These notes report only estimates from a machine-learned model of what the named methods would give, not calculations or measurements. Some random noise has been added.

In this work, the Eb (neutral pair from neutral constituents, positive means attraction) for Na_Ge-Cd_Ge in quartz-type germanium oxide at the surrogate DFT-HSE06 level is about 3.0 eV.
For the binding energy (positive if they attract) (between neutral defects) of the (Ni(i) + Mn(Si)) complex in zinc-blende GeSi (F-43m, alloy with ordered site occupancy), surrogate DFT-HSE06 yields about 2.06 eV.
Entry for Li at an interstitial site at the boundary between Si (111) and a film of Ca (remark: an idealized interface): surrogate DFT-r2SCAN segregation energy per dopant atom = -0.2 eV.
The surrogate DFT-HSE06 result for the pair binding energy (positive means attraction) for neutral pair from neutral constituents of the Va_W–Ag_W pair in 2H-WS2 (P6_3/mmc) is 0.3 eV.
